Surrogate-model predictions

compound	theory	remark	work of separation [J/m²]
FeNi(001) on cubic C(111)	estimated r²SCAN+rVV10	this method failed a lab check: work of separation	4.9
Ta$_2$Ni(211) on ScGe(001)	estimated r²SCAN+rVV10	-	3.4
Ag(111) on hexagonal C(0001)	estimated r²SCAN+rVV10	-	0.4
Cmcm NbB(001) on P63/mmc LaSeF(0001)	estimated r²SCAN+rVV10	this method failed a lab check: work of separation	1.5
fcc Co(111) on SrF$_2$(111)	estimated r²SCAN+rVV10	this method failed a lab check: work of separation	0.5
NbIr(101) on Sn$_2$S$_3$(001)	estimated r²SCAN+rVV10	this method failed a lab check: work of separation	2.1
ZrSi(010) on Ca$_2$Al$_2$O$_5$(110)	estimated r²SCAN+rVV10	this method failed a lab check: work of separation	1
Y2Ge2O7(100) grown on K2PtCl6(111)	estimated r²SCAN+rVV10	-	0.5
Au(100) on CsAu(110)	estimated r²SCAN+rVV10	this method failed a lab check: work of separation	1.2
Tl(0001)/N-ended Ta$_2$N(11$\bar{2}$1) interface	estimated r²SCAN+rVV10	this method has passed no lab check, and failed one on pairs that react	0.9
Ag(001)/ε-TaN-structured TaN(10$\bar{1}$1) interface	estimated r²SCAN+rVV10	this method has passed no lab check, and failed one on pairs that react	2
Fm-3m Pd(110) on Fdd2 Y3Ge5(011)	estimated r²SCAN+rVV10	-	3.9
BaZnO$_2$(01$\bar{1}$2) on BaSnO$_3$(100)	estimated r²SCAN+rVV10	-	1.9
Dy(0001) on La$_2$BiO$_2$(101)	estimated r²SCAN+rVV10	-	2.1
Rh(111)/CaTiO$_3$(001) interface	estimated r²SCAN+rVV10	this method failed a lab check: a work of adhesion's change between two substrates	1.3
TlBiTe$_2$(0001) on CdO(100)	estimated r²SCAN+rVV10	-	0.4